These calculated values have been blurred a little, so none is exact

Interstitial Hf atoms in charge state +2 in YF3 (orthorhombic) was studied in approximate HSE06 (remark: At the highest saddle the closed shell isn't the lowest electronic state), where its migration barrier (along [0 1 0]) equals 0.88 eV.

Within approximate r2SCAN, Be interstitial with charge +2 in fluorite CaF2 is found to have a long-range migration barrier (in all three dimensions) of 1 eV.

Within approximate HSE06, Ga(i) [+1] in SiO2 in P3221 (α-quartz) is found to have a migration energy (along [0 0 1]) of 0.1 eV.

Within approximate HSE06, interstitial Pd atoms [0] in θ-Al2O3 is found to have a long-range migration barrier (along [0 1 0]) of 0.06 eV.

Within approximate r2SCAN, interstitially diffusing H in charge state -1 in ZnS (zinc-blende) is found to have a migration barrier (in all three dimensions) of 1.12 eV.

Within approximate r2SCAN, the Zn_Rh–V_Rh complex in fcc Rh is found to have a kinetic barrier to long-range diffusion (in all three dimensions) of 2.26 eV.

Within approximate r2SCAN, the Au_Ti–V_Ti complex in TiSi2 (C54) is found to have a migration barrier (along [0 1 1]) of 4.51 eV.

Interstitial Ta in charge state +3 in SnO in P4/nmm (tetragonal) was studied in approximate r2SCAN (remark: r2SCAN's barrier changed by +0.70 eV from the smaller supercell to the larger, so it may not be converged in the cell's size), where its rate-limiting migration barrier (within the (0 0 1) plane) equals 1.79 eV.

Interstitial Ru, q = +1 in HfO2 in P21/c (monoclinic, unpaired electrons: 1) was studied in approximate r2SCAN, where its migration barrier (within the (1 0 0) plane) equals 3.06 eV.

Within approximate r2SCAN, B migration by the vacancy mechanism in NiSi2 in Fm-3m (fluorite-type, on Si's site, paired with a vacancy of Si) is found to have a hopping barrier for long-range diffusion (in all three dimensions) of 1.49 eV.

Interstitial Cr atoms carrying total charge 0 in wurtzite AlN was studied in approximate HSE06 (remark: At the highest saddle the closed shell isn't the lowest electronic state; If the spin changes on the way, to 4 unpaired electrons, the barrier in r2SCAN could be as low as 1.31 eV; If the spin changes on the way, to 4 unpaired electrons, the barrier in HSE06 could be as low as 1.23 eV; If the spin changes on the way, to 2 unpaired electrons, the barrier in r2SCAN in the smaller cell could be as low as 1.58 eV), where its hopping barrier for long-range diffusion (within the (0 0 1) plane) equals 2.78 eV.

Within approximate HSE06, diffusing Ti interstitials [+3] in SnO2 in P42/mnm (rutile, unpaired electrons: 1) (remark: At the lowest form or the saddle a carrier is only weakly bound, and spreads over much of the supercell) is found to have a migration barrier (along [0 0 1]) of 1.04 eV.

Within approximate HSE06, S(i) [0] in BN in P63/mmc (hexagonal) is found to have a migration barrier (within the (0 0 1) plane) of 0.11 eV.

Within approximate r2SCAN, Cl_int(+1) in tetragonal ZrO2 (remark: r2SCAN's barrier changed by -1.27 eV from the smaller supercell to the larger, so it may not be converged in the cell's size; With this defect the whole of the smaller supercell can distort from the tetragonal structure, and fall in r2SCAN by 1.2 eV) is found to have a migration enthalpy (within the (0 0 1) plane) of 1.12 eV.

H in interstitial configuration carrying total charge +1 in ZrSiO4 (zircon-type) was studied in approximate HSE06, where its kinetic barrier to long-range diffusion (along [0 0 1]) equals 0.21 eV.